## monoclinic NiNb₅Ru₆ (space group P2/m)
ML-r²SCAN results
cohesive energy: 6.49 eV atom⁻¹

## Cu4ZnGe3 (space group R-3m)
ML-r²SCAN results
cohesive energy: 3.45 eV atom⁻¹

## triclinic YTa₂InOs₂O₆ (space group P1̄)
ML-r²SCAN results
cohesive energy: 6.83 eV atom⁻¹

## tetragonal La₃NaIn₂S₈ (space group I4̄2d)
ML-r²SCAN results
cohesive energy: 4.72 eV atom⁻¹

## orthorhombic Rh₅Ir₆Zn (space group Immm)
ML-r²SCAN results
cohesive energy: 6.00 eV atom⁻¹

## rhombohedral CeBN₂ (space group R3̄c)
ML-r²SCAN results
cohesive energy: 6.53 eV atom⁻¹

## rhombohedral Fe₄Co₃Ru (space group R3̄m)
ML-r²SCAN results
cohesive energy: 5.02 eV atom⁻¹

## La2RhIrAs2O2 (space group P-4m2)
ML-r²SCAN results
cohesive energy: 6.05 eV atom⁻¹

## tetragonal CaFePH (space group P4/nmm)
ML-r²SCAN results
cohesive energy: 3.86 eV atom⁻¹

## trigonal Sr₃Tc₂Ag₃P₉ (space group P3̄)
ML-r²SCAN results
cohesive energy: 3.93 eV atom⁻¹

## orthorhombic SrFe₂N₂ (space group Ibam)
ML-r²SCAN results
cohesive energy: 4.58 eV atom⁻¹

## tetragonal MnRh₅Cu₄ (space group P4/mmm)
ML-r²SCAN results
cohesive energy: 4.61 eV atom⁻¹

## hexagonal CaAg₆Ga₄ (space group P6̄m2)
ML-r²SCAN results
cohesive energy: 2.89 eV atom⁻¹

## orthorhombic Pb₂Ga₂S₅ (space group Pbca)
ML-r²SCAN results
cohesive energy: 3.62 eV atom⁻¹

## orthorhombic lithium scandate (space group Pnma)
ML-r²SCAN+rVV10 results
cohesive energy: 6.12 eV atom⁻¹

## rhombohedral Cs₃Sc₃ZrSe₈ (space group R3̄m)
ML-r²SCAN+rVV10 results
cohesive energy: 4.70 eV atom⁻¹